Machine-learning estimates, not calculations

wurtzite AlN (space group P63mc), Ga_N-Si_Al complex by ML-predicted HSE06 -> binding energy associated with Ga_N(-2) + Si_Al(+1) → Ga_N–Si_Al(-1) 2.03 eV